amorphous Al39B31Si20Zr10 oxide by ML-r2SCAN+rVV10 (remark: a learned potential made the glass) => Young's modulus 82 GPa
amorphous bismuth-strontium (67 at.% Bi and 33 at.% Sr) by ML-r²SCAN (remark: a learned potential made the glass; the modulus is about 15% above a fully relaxed glass's) => Young's modulus 30 GPa
amorphous Zn40Si27Sn17W16 oxide by ML-r2SCAN+rVV10 (remark: a learned potential made the glass) => Young's modulus 75 GPa
melt-quenched amorphous Ti-Hf-Zr-Ta-O (cation ratio Ti:Hf:Zr:Ta = 33:30:29:8) by ML-r2SCAN+rVV10 (remark: a learned potential made the glass) => Young's modulus 132 GPa